Surrogate-model predictions for real and hypothetical materials.

With ML-HSE, we obtain for Sr2OICl (space group Cmme, orthorhombic) a predicted energy gap of 4.7 eV. Calculations on Pb2BaZnS4 (space group I-42m, tetragonal) with ML-G0W0 with spin-orbit coupling yield a predicted energy gap of 1.8 eV. Calculations on cesium hexafluoroaluminate (space group R-3, rhombohedral) with ML-HSE yield a predicted energy gap of 8.5 eV. Calculations on SrMoNF5 (space group Pna2_1, orthorhombic) with ML-HSE yield a predicted energy gap of 4.3 eV. With ML-HSE, we obtain for Ba2CuO2F2 (space group I4/mmm, tetragonal) a predicted energy gap of 2.3 eV. With ML-HSE, we obtain for C14H12BrNO (space group P21) a predicted energy gap of 4.0 eV. With ML-HSE, we obtain for Sc2SnTe5 (space group P6/mmm, hexagonal) a predicted energy gap of 0.0 eV. With ML-HSE, we obtain for IrMnO3 (space group P6_322, hexagonal) a predicted energy gap of 0.1 eV. With ML-HSE, we obtain for LiHgAs (space group I-42m, tetragonal) a predicted energy gap of 0.0 eV. Calculations on Cs2K2GeSe4 (space group P-6m2, hexagonal) with ML-GW (G₀W₀@r²SCAN) yield a predicted energy gap of 3.5 eV. Calculations on AlGeO3 (space group P-31m) with ML-PBE0 yield a predicted energy gap of 5.9 eV. With ML-HSE, we obtain for Cs3Zn2PtO6 (space group C2/m) a predicted energy gap of 0.4 eV. Calculations on Cd5ZrTi4O15 (space group Cmm2) with ML-HSEsol yield a predicted energy gap of 3.8 eV. Calculations on SiS2F12 (space group Cmce, orthorhombic) with ML-HSE06+D3 yield a predicted energy gap of 7.3 eV. Calculations on Li4Sr3Ge2N6 (space group C2/m, monoclinic) with ML-HSE yield a predicted energy gap of 3.4 eV. With ML-HSE, we obtain for BaCu3S3 (space group P6_3/m, hexagonal) a predicted energy gap of 0.0 eV. With ML-HSEsol, we obtain for Hg23Be6GeSe30 (space group P1, triclinic) a predicted energy gap of 0.5 eV. Calculations on Ag3C3Sb10P12 (space group R3m, rhombohedral) with ML-HSE yield a predicted energy gap of 0.0 eV. Calculations on La2Be2GeO7 (space group P-42_1m, tetragonal) with ML-HSE yield a predicted energy gap of 6.2 eV. With ML-HSE, we obtain for Cs3Sc2CrTe6 (space group C2/m, monoclinic) a predicted energy gap of 1.2 eV. With ML-HSE, we obtain for bazirite (barium zirconium silicate) a predicted energy gap of 6.4 eV. With ML-HSE, we obtain for RaNa4HgP4 (space group Pnma, orthorhombic) a predicted energy gap of 1.2 eV. Calculations on CsRhUSe3 (space group Cmm2, orthorhombic) with ML-HSE06 with spin-orbit coupling yield a predicted energy gap of 0.2 eV. With ML-HSE, we obtain for Tl2Pb3ThTe6 (space group C2/m) a predicted energy gap of 1.4 eV. With ML-HSE06 with spin-orbit coupling, we obtain for RbPd2S3 (space group R-3m, rhombohedral) a predicted energy gap of 1.8 eV. With ML-HSE, we obtain for Cs2CeTe2Cl2 (space group I4/mmm, tetragonal) a predicted energy gap of 0.6 eV. With ML-HSE, we obtain for SmAgUO5 (space group P6_3, hexagonal) (remark: 4f levels left out) a predicted energy gap of 3.0 eV. With ML-HSE, we obtain for Na4SrP6O18 (space group C2/c, monoclinic) a predicted energy gap of 7.3 eV. Calculations on Pb2BeSi2O7 (space group P-42_1m, tetragonal) with ML-HSE yield a predicted energy gap of 4.5 eV. With ML-DD-r²SCANH with spin-orbit coupling, we obtain for Ba2Ga2O5 (space group Ima2, orthorhombic) a predicted energy gap of 4.3 eV. Calculations on CaAl2GeS6 (space group P4/ncc, tetragonal) with ML-HSE yield a predicted energy gap of 3.6 eV. Calculations on Cs3Sm3ZnCd2Te9 (space group Cmcm) with ML-DD-RSH-CAM with spin-orbit coupling (remark: 4f levels left out) yield a predicted energy gap of 2.1 eV.